Surrogate-model predictions

{"formula": "Ti(0001) coating on VC(110) (rock salt structure)", "xc": "ML-r²SCAN+rVV10", "remark": "this method has passed no lab check, and failed one on pairs that react", "work of separation [J/m²]": 5.91}
{"formula": "bct In(101) on top of cubic CoAl₂O₄(111)", "xc": "ML-r²SCAN+rVV10", "remark": "this method failed a lab check: work of separation", "work of separation [J/m²]": 1.18}
{"formula": "CoAl(110) on MoO2(−101) (tugarinovite structure)", "xc": "ML-r²SCAN+rVV10", "remark": "this method has passed no lab check, and failed one on pairs that react", "work of separation [J/m²]": 2.14}
{"formula": "I4/m Zr5Te4(100) on P-4m2 Ga2AsP(112) [zincblende (110)]", "xc": "ML-r²SCAN+rVV10", "remark": "this method failed a lab check: work of separation", "work of separation [J/m²]": 0.93}
{"formula": "I4/m Nb5Se4(110) on Cmcm InPO4(010)", "xc": "ML-r²SCAN+rVV10", "remark": "this method failed a lab check: work of separation", "work of separation [J/m²]": 1.24}
{"formula": "Al(001) on NbB(010) (CrB structure)", "xc": "ML-r²SCAN+rVV10", "remark": "this method has passed no lab check, and failed one on pairs that react", "work of separation [J/m²]": 3.47}
{"formula": "Fm-3m Pd(111) on Fm-3m NaBr(100)", "xc": "ML-r²SCAN+rVV10", "remark": "this method failed a lab check: work of separation", "work of separation [J/m²]": 0.65}
{"formula": "B2 ThTe(100) on top of hexagonal MgTe(112̄0)", "xc": "ML-r²SCAN+rVV10", "remark": "this method failed a lab check: work of separation", "work of separation [J/m²]": 1.72}
{"formula": "P-3m1 ZrTe2(0001) on I4/mmm Ba2HfS4(110)", "xc": "ML-r²SCAN+rVV10", "remark": "this method failed a lab check: work of separation", "work of separation [J/m²]": 0.22}
{"formula": "orthorhombic MoGe₂(100) on top of rhombohedral Ga₂O₃(0001)", "xc": "ML-r²SCAN+rVV10", "remark": "this method failed a lab check: work of separation", "work of separation [J/m²]": 1.25}
{"formula": "cubic PbTe(100) on top of B1 MgO(100)", "xc": "ML-r²SCAN+rVV10", "work of separation [J/m²]": 0.38}
{"formula": "tetragonal WSi₂(001) on top of A15 W(100)", "xc": "ML-r²SCAN+rVV10", "work of separation [J/m²]": 5.13}